HfS₆Zr₂ (space group P3̄1m) by ML-DD-r²SCANH with spin-orbit coupling -> DD-r2SCANH minimum direct gap minus fundamental gap 0.694 eV
AlB₇Dy₄Er₄O₂₄ (space group P2₁2₁2) by ML-DD-r²SCANH (remark: 4f levels left out) -> DD-r2SCANH minimum direct gap minus fundamental gap 0.034 eV
C6H8K2O8 (space group P21/c) by ML-DD-r²SCANH with spin-orbit coupling -> DD-r2SCANH minimum direct gap minus fundamental gap 0.028 eV
lanthanum niobate (space group C2/c) by ML-DD-r²SCANH with spin-orbit coupling -> DD-r2SCANH minimum direct gap minus fundamental gap 0.076 eV
tellurium trioxide (space group P4/nmm) by ML-DD-r²SCANH with spin-orbit coupling -> DD-r2SCANH minimum direct gap minus fundamental gap 0.032 eV
AcSc(BO3)2 (space group R-3) by ML-DD-r²SCANH -> DD-r2SCANH minimum direct gap minus fundamental gap 0.036 eV
Be₂PoTe (space group R3m) by ML-DD-r²SCANH with spin-orbit coupling -> DD-r2SCANH minimum direct gap minus fundamental gap 0.472 eV
HgS₂Tl₂ (space group I4/mmm) by ML-DD-r²SCANH with spin-orbit coupling -> DD-r2SCANH minimum direct gap minus fundamental gap 0.342 eV
Nb₄O₃₁Se₈TiW (space group P2₁) by ML-DD-r²SCANH with spin-orbit coupling -> DD-r2SCANH minimum direct gap minus fundamental gap 0.024 eV
InZn2GaS4 (space group I-42m) by ML-DD-r²SCANH with spin-orbit coupling -> DD-r2SCANH minimum direct gap minus fundamental gap 0.118 eV
C₁₂H₁₁BrO₄S (space group P1̄) by ML-DD-r²SCANH with spin-orbit coupling -> DD-r2SCANH minimum direct gap minus fundamental gap 0.049 eV
TiCr2O8 (space group P2/c) by ML-DD-r²SCANH with spin-orbit coupling -> DD-r2SCANH minimum direct gap minus fundamental gap 0.041 eV
As₆GaNaO₁₅SbY (space group Pc) by ML-DD-r²SCANH with spin-orbit coupling -> DD-r2SCANH minimum direct gap minus fundamental gap 0.059 eV
rubidium zirconate (space group Pnma) by ML-DD-r²SCANH with spin-orbit coupling -> DD-r2SCANH minimum direct gap minus fundamental gap 0.011 eV
BiMnO₅ (space group Cc) by ML-DD-r²SCANH with spin-orbit coupling -> DD-r2SCANH minimum direct gap minus fundamental gap 0.046 eV
CaO₄Zn₃ (space group Pmn2₁) by ML-DD-r²SCANH with spin-orbit coupling -> DD-r2SCANH minimum direct gap minus fundamental gap 0.002 eV
Ag₂Ga₂S₆Si (space group Cc) by ML-DD-r²SCANH with spin-orbit coupling -> DD-r2SCANH minimum direct gap minus fundamental gap 0.042 eV
NiO₄Zn₃ (space group P3₂) by ML-DD-r²SCANH with spin-orbit coupling -> DD-r2SCANH minimum direct gap minus fundamental gap 0.012 eV
BaCd₂O₃ (space group Immm) by ML-DD-r²SCANH with spin-orbit coupling -> DD-r2SCANH minimum direct gap minus fundamental gap 0.719 eV
Br₄HgMg₇P₂₈ (space group P2₁3) by ML-DD-r²SCANH with spin-orbit coupling -> DD-r2SCANH minimum direct gap minus fundamental gap 0.027 eV
La4Tc3Mo3Pb2S20 (space group P21/m) by ML-DD-r²SCANH with spin-orbit coupling -> DD-r2SCANH minimum direct gap minus fundamental gap 0.046 eV
Al₂Ge₃O₁₈Sn₃Y₂ (space group P1̄) by ML-DD-r²SCANH with spin-orbit coupling -> DD-r2SCANH minimum direct gap minus fundamental gap 0.014 eV
AlLiMgN₄W (space group Pc) by ML-DD-r²SCANH with spin-orbit coupling -> DD-r2SCANH minimum direct gap minus fundamental gap 0.295 eV
GeS₄Sc₂ (space group C2/m) by ML-DD-r²SCANH with spin-orbit coupling -> DD-r2SCANH minimum direct gap minus fundamental gap 0.354 eV